| Compound | Functional | Remark | Estimated Tauc bandgap Eg [eV] |
|---|---|---|---|
| non-crystalline bismuth niobium aluminum oxide (Bi₀.₆₂Nb₀.₂₃Al₀.₁₅O₁.₇₃) | ML-r2SCAN with HSE06's shift | a learned potential made the glass; this method failed a lab check | 3.59 |
| amorphous Si70Sr23Y7 oxide | ML-r2SCAN with HSE06's shift | a learned potential made the glass; this method failed a lab check | 6.48 |
| amorphous Ge42As19S22Te17 | ML-r2SCAN with HSE06's shift | a learned potential made the glass; this method failed a lab check | 0.61 |
| non-crystalline Te-As-Mg (24 at.% As and 6 at.% Mg, balance Te) | ML-r2SCAN with HSE06's shift | a learned potential made the glass; this method failed a lab check | 0.70 |
| amorphous Hf92Pb8 oxide | ML-r2SCAN with HSE06's shift | a learned potential made the glass; this method failed a lab check | 4.71 |
| non-crystalline Al₂₇.₄Hf₁₁.₇O₅₃.₆N₇.₃ | ML-r2SCAN with HSE06's shift | a learned potential made the glass; this method failed a lab check | 4.86 |
| non-crystalline hafnium tantalum zirconium oxide (Hf₀.₄₂Ta₀.₃₃Zr₀.₂₅O₂.₁₆₅) | ML-r2SCAN with HSE06's shift | a learned potential made the glass; this method failed a lab check | 4.89 |
| non-crystalline hafnium zinc zirconium yttrium oxide (Hf₀.₄₅Zn₀.₂₃Zr₀.₁₉Y₀.₁₃O₁.₇₀₅) | ML-r2SCAN with HSE06's shift | a learned potential made the glass; this method failed a lab check | 5.13 |
| non-crystalline Te-Ge-S (29 at.% Ge and 22 at.% S, balance Te) | ML-r2SCAN with HSE06's shift | a learned potential made the glass; this method failed a lab check | 0.74 |
| non-crystalline O-Si-Te (36 at.% Si and 25 at.% Te, balance O) | ML-r2SCAN with HSE06's shift | a learned potential made the glass; this method failed a lab check | 3.07 |
| non-crystalline Si₂₈.₄Al₁₁.₁O₃₄.₅N₂₆ | ML-r2SCAN with HSE06's shift | a learned potential made the glass; this method failed a lab check | 5.31 |
| non-crystalline titanium zirconium tellurium lead oxide (Ti₀.₃₈Zr₀.₃₃Te₀.₁₈Pb₀.₁₁O₁.₈₉) | ML-r2SCAN with HSE06's shift | a learned potential made the glass; this method failed a lab check | 3.87 |